Neural-network predictions for known or invented materials (not first-principles results).

CoSn2Si2 (P1) was studied in ML-r²SCAN, where its bulk modulus equals 89 GPa. AlZn4GaO8 (Imma) was studied in ML-r2SCAN+U, where its bulk modulus equals 179 GPa. Within ML-r2SCAN+rVV10, monoclinic Al3F3SSe2 (C2/c, no. 15) is found to have a bulk modulus of 52 GPa. tetragonal Cd8CoSe32Zn23 (P-42m, no. 111) was studied in ML-PBEsol, where its bulk modulus equals 61 GPa. tetragonal Al2Pt9Sn (P4/mmm, no. 123) was studied in ML-r²SCAN, where its bulk modulus equals 240 GPa. Cu4MnSe4 (C2/m) was studied in ML-r²SCAN, where its bulk modulus equals 58 GPa. La5Tl3In6PdSe16 (I4/mmm) was studied in ML-PBEsol, where its bulk modulus equals 47.1 GPa. cubic CeO2 (Fm-3m, no. 225) was studied in ML-r2SCAN+U, where its bulk modulus equals 198 GPa. tetragonal AgPd6Sb (P4/mmm, no. 123) was studied in ML-r²SCAN, where its bulk modulus equals 161 GPa. Within ML-r²SCAN, cubic AsCa6GeO2 (Fm-3m, no. 225) is found to have a bulk modulus of 63 GPa. orthorhombic IrNi2Pt3Ti3Zn21 (Cmmm, no. 65) was studied in ML-r²SCAN, where its bulk modulus equals 132 GPa. Na4SnTe4 (P-421c) was studied in ML-r²SCAN, where its bulk modulus equals 17.0 GPa. Within ML-r²SCAN, tetragonal Ca2Ge2OsRh (P-4m2, no. 115) is found to have a bulk modulus of 75 GPa. monoclinic BiBr2Sb3 (C2/m, no. 12) was studied in ML-r2SCAN+rVV10, where its bulk modulus equals 20.2 GPa. orthorhombic Fr2S2Zn (Ibam, no. 72) was studied in ML-r2SCAN+rVV10, where its bulk modulus equals 24.1 GPa. Within ML-r2SCAN+U+rVV10, SrAcY3TaFe7O21 (Pc) is found to have a bulk modulus of 185 GPa. orthorhombic In2O5Zn2 (Cmcm, no. 63) was studied in ML-r²SCAN, where its bulk modulus equals 160 GPa. monoclinic Ge2LaMg6 (C2/m, no. 12) was studied in ML-PBEsol, where its bulk modulus equals 48.9 GPa. Within ML-r2SCAN+U+rVV10, triclinic Ge15LaNO47Ti16 (P1, no. 1) is found to have a bulk modulus of 50.2 GPa. Within ML-r2SCAN+rVV10, BaTh2Sn2Se3S6 (I4/mmm) is found to have a bulk modulus of 66 GPa. Within ML-PBEsol, orthorhombic Ni2Tb5Y2 (Cmce, no. 64) is found to have a bulk modulus of 50.9 GPa. Within ML-r2SCAN+U, Li4Mn2TiSnO8 (P4122) is found to have a bulk modulus of 110 GPa. Within ML-r²SCAN, Y2Cu5Bi (P-6m2) is found to have a bulk modulus of 88 GPa. monoclinic CH10Cl3MnNO2 (P21/c, no. 14) was studied in ML-r2SCAN+U+rVV10, where its bulk modulus equals 21.8 GPa.